Calculated results with some random noise added

Q: What does approximate HSE06 give for a complex of a Hf atom occupying an Y site and the O vacancy in bixbyite Y2O3?
A: The binding energy associated with Hf_Y(+1) + v_O(+1) → Hf_Y–v_O(+2) is 0.08 eV.

Task: estimate the approximate HSE06 result for a nearest-neighbor pair of B on the Si site and B at a Si site in zinc-blende SiGe (F-43m) (an ordered alloy) (remark: B_Si–B_Si(-2) can rearrange into a lower defect; B_Si(-1) can rearrange into a lower defect).
Answer: binding energy (positive if they attract) (B_Si(-1) + B_Si(-1) → B_Si–B_Si(-2)) -0.53 eV

Task: estimate the approximate HSE06 result for the N_O-Sn_Ga pair in beta-Ga2O3 (C2/m).
Answer: complex binding energy for total charge +1 -0.19 eV

Task: estimate the approximate HSE06 result for a Mg atom occupying a Ti site paired with a missing O atom in rutile TiO2 (P42/mnm) (remark: sensitive to the host's soft mode).
Answer: association energy for Mg_Ti(-2) + v_O(+2) → Mg_Ti–v_O(0) 0.02 eV

Q: What does approximate HSE06 give for the Zn_Ga-V_In pair in crystalline InGaZnO4, with Ga and Zn ordered in rows (remark: Zn_Ga–v_In(0) can rearrange into a lower defect; the host may rearrange around Zn_Ga–v_In(0); Zn_Ga–v_In can rearrange into a lower defect; the host may rearrange around v_In(0))?
A: The charge-neutral pair binding energy is 0.27 eV.

Q: What does approximate HSE06 give for Ga in place of one Sn atom beside F replacing an O atom in alpha-SnO (P4/nmm)?
A: The binding energy with pair and constituents neutral is 1.07 eV.

Q: What does approximate HSE06 give for the V_Ge-H_i pair in diamond-cubic Ge (Fd-3m)?
A: The reaction energy gain for v_Ge(-2) + H_i(-1) → v_Ge–H_i(-3) is 1.73 eV.

Task: estimate the approximate HSE06 result for interstitial Fe beside an Al atom occupying a Si site in silicon.
Answer: binding energy for Al_Si(-1) + Fe_i(+1) + h⁺ → Al_Si–Fe_i(+1) 0.83 eV

Q: What does approximate HSE06 give for Mg at a site normally held by Si paired with the O_i defect at nearest-neighbour distance in 4H-SiC?
A: The binding energy for Mg_Si(0) + O_i(+1) → Mg_Si–O_i(+1) is 2.11 eV.

Task: estimate the approximate HSE06 result for a single N atom replacing Se adjacent to a vacancy left by a missing Se atom in bulk 2H-WSe2.
Answer: binding energy for all-neutral constituents 0.54 eV

Task: estimate the approximate HSE06 result for the O monovacancy next to the N_O substitutional defect in rutile SnO2 (P42/mnm).
Answer: binding energy (positive if they attract) (N_O(0) + v_O(+1) → N_O–v_O(+1)) 1.11 eV

Q: What does approximate HSE06 give for a nearest-neighbor pair of the S vacancy and substitutional Re on the W sublattice in bulk 2H-WS2 (remark: the donor level of Re_W is probably too deep)?
A: The binding energy at E_F = the valence band's top is 0.17 eV.